Values estimated by a neural network:

amorphous GaGeAsS (atomic ratio Ga:Ge:As:S = 8:20:17:55) by ML-r2SCAN+D3 (remark: a learned potential made the glass) → estimated gap without tail states 1.95 eV
amorphous Si89Al10Sc1 oxide by ML-r2SCAN (remark: a learned potential made the glass) → estimated bandgap energy with band tails included 5.08 eV
amorphous GaSiSeS (atomic ratio Ga:Si:Se:S = 13:15:25:47) by ML-HSE06 (remark: a learned potential made the glass) → estimated gap without tail states 2.68 eV
amorphous Sb63La37 oxynitride with 20% N by ML-HSE06 (remark: a learned potential made the glass) → estimated bandgap energy with band tails included 3.24 eV
amorphous Si–Ta–La–O (19.1 at.% Si, 7.9 at.% Ta, 5.9 at.% La and 67 at.% O) by ML-r2SCAN (remark: a learned potential made the glass) → estimated bandgap energy with band tails included 4.10 eV
amorphous AsSbTe (atomic ratio As:Sb:Te = 12:18:70) by ML-HSE06 (remark: a learned potential made the glass) → estimated gap without tail states 1.14 eV
amorphous Si–Mg–Sc–O (17.5 at.% Si, 12.1 at.% Mg, 9.3 at.% Sc and 61.1 at.% O) by ML-r2SCAN (remark: a learned potential made the glass) → estimated bandgap energy with band tails included 4.31 eV
amorphous SiSbSeS (atomic ratio Si:Sb:Se:S = 14:23:56:7) by ML-HSE06 (remark: a learned potential made the glass) → estimated gap without tail states 2.37 eV
amorphous GaSbTeSe (atomic ratio Ga:Sb:Te:Se = 12:8:71:9) by ML-HSE06 (remark: a learned potential made the glass) → estimated gap without tail states 1.23 eV
amorphous Si97Ti3 oxynitride with 25% N by ML-r2SCAN (remark: a learned potential made the glass) → estimated bandgap energy with band tails included 2.52 eV
amorphous Si–Ta–O–N (24.7 at.% Si, 10.1 at.% Ta, 46.3 at.% O and 18.9 at.% N) by ML-r2SCAN (remark: a learned potential made the glass) → estimated bandgap energy with band tails included 2.45 eV
amorphous Si–Ti–Sc–O–N (28 at.% Si, 5.1 at.% Ti, 3.3 at.% Sc, 48.3 at.% O and 15.3 at.% N) by ML-r2SCAN (remark: a learned potential made the glass) → estimated bandgap energy with band tails included 2.22 eV
amorphous Si53Al47 oxynitride with 28% N by ML-HSE06 (remark: a learned potential made the glass) → estimated bandgap energy with band tails included 4.54 eV
amorphous GeSiSbSeS (atomic ratio Ge:Si:Sb:Se:S = 13:21:10:10:46) by ML-HSE06 (remark: a learned potential made the glass) → estimated gap without tail states 2.50 eV
amorphous Si–Al–La–O (20.5 at.% Si, 8.6 at.% Al, 6.8 at.% La and 64.1 at.% O) by ML-r2SCAN (remark: a learned potential made the glass) → estimated bandgap energy with band tails included 4.37 eV
amorphous Al–Sc–Si–O (27.2 at.% Al, 6.2 at.% Sc, 5.4 at.% Si and 61.1 at.% O) by ML-r2SCAN (remark: a learned potential made the glass) → estimated bandgap energy with band tails included 4.28 eV